All values below are estimates from a machine-learned model of what the named method would give, not calculations or measurements. Some random noise has been added.

When the Ni(111)/VN(110) (rock salt structure) interface with 0.58 ML of H (remark: not checked against measurements) is treated with ML-estimated r2SCAN, the relaxed work of separation (cost per unit area of detaching the film, with the impurity on the more favourable face) is 1.5 J/m2.
For the separation energy per unit area (after relaxation, impurity kept on the side that minimizes the energy) of an overlayer of Al3Sc(111) on rhombohedral trifluoride-type AlF3(01-12) with F at a dose of 2.8e14 cm^-2 at the buried interface (remark: this method failed a lab check: a work of adhesion's change between two substrates), ML-estimated r2SCAN+rVV10 yields 1.1 J/m2.
Going by ML-estimated r2SCAN+rVV10, the film-substrate work of separation (including relaxation, with the impurity remaining on the surface where it is more stable) for an overlayer of Cu(111) on zircon-type HfSiO4(100) with S at a dose of 1.1e15 cm^-2 at the buried interface (remark: this method failed a lab check: a work of adhesion's change between two substrates) should be about 0.40 J/m2.
The table lists the ML-estimated r2SCAN+rVV10 work of separation after relaxation for rutile-type IrO2(110) coated with Pd(111), with Cl at an areal density of 7.5 nm^-2 at the boundary (remark: this method has passed no lab check, and failed one on pairs that react) as 1.1 J/m².
Applied to Pd(111) bonded to Y2SiO5(001) (X2 oxyorthosilicate structure) with 2.1e14 atoms/cm² of C in between (remark: this method failed a lab check: a work of adhesion's change between two substrates), ML-estimated r2SCAN+rVV10 gives the relaxed work of adhesion as 1.17 J/m2.
Here the work of separation (relaxed, with the impurity staying on whichever surface gives the lower energy) for ZnO(10-10) (wurtzite structure) covered first with 6.0 atoms/nm² of N and then with Pd(001) (remark: this method failed a lab check: a work of adhesion's change between two substrates) is given by ML-estimated r2SCAN+rVV10 as 1.20 J/m2.
